Output of a DFT surrogate for known or invented materials:

Rb2SiO3 in Cmcm; ML-r2SCAN+SOC; conduction-band spin-splitting constant α: 0.0000 eV Å
Bi3H7CCl6 in P-1; ML-r2SCAN+SOC; conduction-band spin-splitting constant α: 0.0000 eV Å
Rb2ZnO2 in Pbcn; ML-r2SCAN+SOC; conduction-band spin-splitting constant α: 0.0000 eV Å
La2ZnNiO6 in C2/m; ML-r2SCAN+SOC; conduction-band spin-splitting constant α: 0.0000 eV Å